1. Au₁₃Ni₂In₁₀La₇ in C2/m, monoclinic: ML-DFT-r2SCAN absorption of a small sphere in water (700 to 1350 nm) 5.1 μm²/μm³
2. TlCu(CrO4)(OH) in P21/m: ML-DFT-r2SCAN volume 12 Å³ per atom